Rough figures, taken from calculations and perturbed at random

Formula; Case; Theory; Binding energy associated with B_Si(-1) + K_i(+1) → B_Si–K_i(0) [eV]
α-quartz SiO2; B-on-Si substitution in the first coordination shell of one K atom in an interstitial position; approximate HSE06; 0.96